These notes report only estimates from a machine-learned model of what the named methods would give, not calculations or measurements. Some random noise has been added.

The dopant segregation energy (positive if the dopant prefers the semiconductor interior to every interface site) that surrogate r2SCAN assigns to one S atom in place of a host Ge atom at the plane of contact between Yb3Si5 (AlB2 type with ordered vacancies) and Ge(001) (remark: an idealized interface) is about -2.8 eV.
If surrogate r2SCAN is used for one Zn atom in place of a host Si atom at the SiGe(001) face beneath a layer of amorphous La0.9Ga0.1O1.5 (remark: an idealized interface; a learned potential made the glass), the resulting interfacial segregation energy is about 0.2 eV.
The surrogate r2SCAN functional places the segregation energy (final minus initial energy as the dopant leaves the semiconductor interior for the best interface site) for interstitial vanadium at the interface of Si(001) with an overlayer of amorphous Zn0.7Zr0.3O1.3 (remark: an idealized interface; a learned potential made the glass) at about 0.2 eV.
As for N occupying one Ge site at the interface between Lu3Si5 and Ge(111) (remark: an idealized interface), the interfacial dopant segregation energy with surrogate r2SCAN comes out at -3.7 eV.
Checked the surrogate r2SCAN interface segregation energy for an extra W atom between lattice sites at the boundary between Si(110) and a film of V (remark: an idealized interface) and got -2.82 eV.
Within surrogate r2SCAN, the segregation energy per dopant atom for the Mo_i defect at the junction of Er and Si(111) (remark: an idealized interface) comes to -1.45 eV.
With exchange and correlation described by surrogate r2SCAN, the dopant segregation energy (best interface site relative to the semiconductor interior, negative if the interface is preferred) for an interface between ZrSi and Si(110) containing the C_i defect (remark: an idealized interface) is about -2.2 eV.
Note that the surrogate r2SCAN segregation energy per dopant atom for an interface between Mo3P and Si(111) containing Ga occupying one Si site (remark: an idealized interface) is -0.9 eV.
For Co at an interstitial site where Sr meets Si(111) (remark: an idealized interface), we find the surrogate r2SCAN segregation energy (best interface site versus semiconductor bulk, negative values favour pile-up) to be -2.30 eV.
With the surrogate r2SCAN functional, the segregation energy (negative when the best interface site is more stable than a site inside the semiconductor) for interstitial H at the YIr/Si(001) interface (remark: an idealized interface) works out to -2.23 eV.
The table lists the surrogate r2SCAN segregation energy (minimum dopant energy over interface sites minus its energy within the semiconductor) for one Mo atom in an interstitial position at the Si(111) face beneath a layer of Lu (remark: an idealized interface) as about -3.3 eV.
The dopant segregation energy (best interface site relative to the semiconductor interior, negative if the interface is preferred) that surrogate r2SCAN assigns to Mg on a host lattice site at the plane of contact between Sc and SiGe(001) (remark: an idealized interface) is -1.8 eV.
Surrogate r2SCAN | substitutional Se sitting between the Gd3Si5 film and the Si(110) surface (remark: an idealized interface) | energy of segregation (dopant at the optimal interface site minus dopant in the semiconductor) | -3.45 eV
According to surrogate r2SCAN, the dopant segregation energy for V2C (relaxed from COD 1533881) on Si(001) with an interstitial Au atom at the interface (remark: an idealized interface) equals about -2.96 eV.
In the surrogate r2SCAN description of C on a host lattice site sitting between the Ir film and the Si(110) surface (remark: an idealized interface), the bulk-to-interface transfer energy (dopant energy at the best interface site minus that in the semiconductor) is about -1.6 eV.
Our surrogate r2SCAN estimate of the bulk-to-interface segregation energy for substitutional N on the Si site at the buried interface of amorphous Sc0.8Y0.2O1.5-covered Si(001) (remark: an idealized interface; a learned potential made the glass) is -1.3 eV.
